Task: estimate the ML-r2SCAN+rVV10 result for Bi₆MgTe₃Se₇ in Amm2, #38 (temp. 300 K).
Answer: median lifetime of heat-carrying phonons 14.1 ps

Q: What does ML-DFT (r2SCAN) give for AgZn2F5 in Cmcm (at 300 K)?
A: The median lifetime of heat-carrying phonons is 2.81 ps.

Q: What does ML-r2SCAN+rVV10 give for In₂BaO₂S₂ in Cccm, #66 (temp. 300 K)?
A: The median lifetime of heat-carrying phonons is 15.2 ps.

Q: What does ML-r2SCAN+U give for alpha-Cr₂SrO₄ (temp. 300 K)?
A: The median lifetime of heat-carrying phonons is 10.6 ps.

Task: estimate the ML-DFT (r2SCAN) result for CuAlRb₂F₈ in P-1, #2 (temp. 300 K).
Answer: median lifetime of heat-carrying phonons 1.40 ps

Q: What does ML-r2SCAN+U give for BaSb2O4 in Pmmn (at 300 K)?
A: The median lifetime of heat-carrying phonons is 6.1 ps.

Q: What does ML-DFT (r2SCAN) give for BeMgGe₂As₄ in I-4, #82 (temp. 300 K)?
A: The median lifetime of heat-carrying phonons is 72 ps.

Q: What does ML-DFT (r2SCAN) give for KZnSrO4 in Imma (at 300 K)?
A: The median lifetime of heat-carrying phonons is 4.4 ps.

Q: What does ML-DFT (r2SCAN) give for EuLa₂Se₄ in I-42d, #122 (temp. 300 K)?
A: The median lifetime of heat-carrying phonons is 7.9 ps.

Task: estimate the ML-DFT (r2SCAN) result for Li₅V₂As₃W₅O₃₀ in P-31c, #163 (temp. 300 K).
Answer: median lifetime of heat-carrying phonons 7.4 ps

Q: What does ML-r2SCAN+rVV10 give for Sn₂InLi₃Se₅ in Cm, #8 (temp. 300 K)?
A: The median lifetime of heat-carrying phonons is 12.7 ps.

Q: What does ML-DFT (r2SCAN) give for Mg4SnO6 in R-3c (at 300 K)?
A: The median lifetime of heat-carrying phonons is 3.12 ps.

Q: What does ML-r2SCAN+U give for BaNiNbO6 in P312 (at 300 K)?
A: The median lifetime of heat-carrying phonons is 5.3 ps.

Q: What does ML-DFT (r2SCAN) give for La2Y3S2O3F5 in Pnma (at 300 K)?
A: The median lifetime of heat-carrying phonons is 7.5 ps.

Task: estimate the ML-r2SCAN+rVV10 result for thallium(III) sulfide (Tl₂S₃) in Cmc2₁, #36 (temp. 300 K).
Answer: median lifetime of heat-carrying phonons 4.4 ps

Task: estimate the ML-DFT (r2SCAN) result for BiAg₃Sb₂Se₆ in C2/c, #15 (temp. 300 K).
Answer: median lifetime of heat-carrying phonons 5.0 ps

Task: estimate the ML-DFT (r2SCAN) result for Hf₄AgLaBa₂O₁₂ in Pm, #6 (temp. 300 K).
Answer: median lifetime of heat-carrying phonons 2.39 ps

Q: What does ML-r2SCAN+rVV10 give for Ca3GeSe4 in Pmm2 (at 300 K)?
A: The median lifetime of heat-carrying phonons is 4.01 ps.

Task: estimate the ML-DFT (r2SCAN) result for FrHgF5 in Imma (at 300 K).
Answer: median lifetime of heat-carrying phonons 2.14 ps

Task: estimate the ML-r2SCAN+rVV10 result for SnSb₂₁Te₄₂As₉ in P1, #1 (temp. 300 K).
Answer: median lifetime of heat-carrying phonons 13.0 ps

Q: What does ML-DFT (r2SCAN) give for LiMg2Nb3InCl13 in P-1 (at 300 K)?
A: The median lifetime of heat-carrying phonons is 4.7 ps.

Task: estimate the ML-DFT (r2SCAN) result for aluminium fluoride (AlF₃) in R-3c, #167 (temp. 300 K).
Answer: median lifetime of heat-carrying phonons 4.03 ps

Q: What does ML-DFT (r2SCAN) give for PdRb₂F₆ in P-3m1, #164 (temp. 300 K)?
A: The median lifetime of heat-carrying phonons is 3.57 ps.

Task: estimate the ML-r2SCAN+U result for MgCo₂Se₁₀P₂ in P2₁/c, #14 (temp. 300 K).
Answer: median lifetime of heat-carrying phonons 11.6 ps